Within ML-r²SCAN with HSE06 band edges, Ta₃Sn on top of GaSb (110) (remark: this method failed a lab check) is found to have an electron barrier of 0.3 eV.
La₂Ni₃ on top of O-terminated diamond (111) was studied in ML-r²SCAN with HSE06 band edges (remark: this method failed a lab check), where its electron barrier equals 4.2 eV.